Estimates for ideal, clean interfaces

When a ScPtSb(110) (F-43m)/BeSe(110) (F-43m) stack is calculated with surrogate r²SCAN+rVV10, the work of separation is 0.7 J/m². When a Rb2ZnCl4(001) (Pnma)/PbO(100) (Pbcm) stack is calculated with surrogate r²SCAN+rVV10, the work of separation is 0.22 J/m².